Calculated results with some random noise added

approximate HSE06 gives the nearest-neighbour configuration of W on the In sublattice and Ga at a site normally held by Zn in InGaZnO4 in P2/m (an ordered alloy) an association energy for Ga_Zn(+1) + W_In(+2) → Ga_Zn–W_In(+3) of -0.58 eV. approximate HSE06 predicts that a nearest-neighbor pair of a vacancy on the oxygen site and carbon substituting for nitrogen in sinoite (Si2N2O) has an energy gain upon C_N(0) + v_O(+1) → C_N–v_O(+1) of 1.14 eV. approximate HSE06 gives a complex of nitrogen on the oxygen site and scandium replacing a zirconium atom in monoclinic ZrO2 (remark: the host may rearrange around N_O–Sc_Zr(+3)) a transition level below conduction band (+3/+2) of 3.36 eV. approximate HSE06 predicts that Be on B's site next to Si on As's site in cubic BAs in F-43m has a binding energy for E_F pinned at mid-gap of -1.15 eV. approximate HSE06 predicts that a complex of boron at a silicon site and fluorine replacing a carbon atom in 4H-SiC has a ε(+2/0) referenced to the valence band edge of 2.19 eV. approximate r2SCAN predicts that vacancy-assisted La on Hf sites (with V_Hf) carrying total charge -5 in HfO2 (polar orthorhombic) (remark: The r2SCAN search in 96 sites also met a path whose top is at only about 2.7 eV) has a migration energy (within the (0 1 0) plane) of 2.89 eV. approximate HSE06 predicts that S on O's site next to a vacancy of O in monoclinic Ga2O3 has a +4/+2 charge-state transition energy above the VBM of 1.09 eV. approximate HSE06 gives interstitial C next to interstitial H in C in Fd-3m a binding energy (positive if they attract) (between neutral defects) of 3.85 eV. approximate HSE06 predicts that Ga on Hf's site next to W on Hf's site in HfZrO4 in Pc (an ordered alloy) (remark: some electrons of Ga_Hf–W_Hf(-4) may be the host's own; a level of Ga_Hf–W_Hf may be missing) has a charge transition level (-2/-4) below the conduction band minimum of 0.49 eV. approximate HSE06 gives a complex of Ge substituting for Si and an extra Cu atom between lattice sites at nearest-neighbour separation in silicon a thermodynamic +1/0 level above the valence band of 0.71 eV. approximate HSE06 gives the 1NN complex of Mg on the Si sublattice with one H atom in an interstitial position in α-quartz SiO2 (remark: Mg_Si–H_i(-3) is lower with its parts further apart; the host may rearrange around Mg_Si–H_i(-3); Mg_Si–H_i(-3) may not be converged) a binding energy of the complex formed via Mg_Si(-2) + H_i(-1) → Mg_Si–H_i(-3) of -1.13 eV. approximate HSE06 gives a complex of a Ga atom occupying a Sn site and a H atom at an interstitial site in litharge-type SnO a complex binding energy for total charge 0 of 1.58 eV. approximate HSE06 predicts that Zn on the In sublattice and Mo on the In sublattice side by side in bixbyite In2O3 in Ia-3 has an energy of the +2/+1 transition above the valence band top of 1.91 eV. approximate HSE06 gives Hf on Al's site next to interstitial O in alpha-Al2O3 in R-3c (remark: the host may rearrange around Hf_Al–O_i(-2)) a ε(-1/-2) referenced to the valence band edge of 7.99 eV. approximate HSE06 predicts that Sr on the La sublattice as a nearest neighbour of substitutional N on the O site in hexagonal La2O3 (remark: N_O(+4) may not be converged) has an energy released by the reaction N_O(+4) + Sr_La(-1) → N_O–Sr_La(+3) of 1.14 eV. approximate r2SCAN gives Ga_i with charge +1 in WSe2 in P63/mmc (bulk 2H) (remark: r2SCAN's barrier changed by -0.13 eV from the smaller supercell to the larger, so it may not be converged in the cell's size) a rate-limiting migration barrier (within the (0 0 1) plane) of 1.31 eV. approximate HSE06 predicts that the nearest-neighbour configuration of substitutional N on the O site and an empty Sc lattice site in cubic Sc2O3 in Ia-3 has a location of ε(+4/+2) above the valence band edge of 0.89 eV. approximate HSE06 predicts that Ca on the Al sublattice as a nearest neighbour of a vacant Al site in w-AlN (remark: the host may rearrange around Ca_Al–v_Al(0); Ca_Al–v_Al can rearrange into a lower defect; v_Al can rearrange into a lower defect) has a binding energy (positive if they attract) (Ca_Al(0) + v_Al(0) → Ca_Al–v_Al(0)) of 1.37 eV. approximate HSE06 gives B occupying one Ge site directly beside an extra F atom between lattice sites in zinc-blende SiGe in F-43m (an ordered alloy) (remark: B_Ge–F_i(0) can rearrange into a lower defect; B_Ge–F_i can rearrange into a lower defect; F_i can rearrange into a lower defect) a binding energy (positive if they attract) (between neutral defects) of 1.56 eV. approximate r2SCAN predicts that interstitially diffusing Ge carrying total charge 0 in ZnSe (zinc-blende) has an energy barrier for diffusion (excluding formation) (in all three dimensions) of 0.79 eV. approximate HSE06 predicts that an indium atom occupying a zinc site paired with a missing zinc atom in wurtzite ZnO has a transition level below conduction band (0/-1) of 1.73 eV. approximate HSE06 predicts that the first-neighbour pair formed by the O monovacancy and P substituting for Si in zircon-type HfSiO4 has a binding energy (positive if they attract) (P_Si(+1) + v_O(0) → P_Si–v_O(+1)) of 0.73 eV. approximate HSE06 gives In on Ga's site next to interstitial H in zinc-blende GaAs in F-43m a binding energy at E_F = mid-gap of -0.02 eV.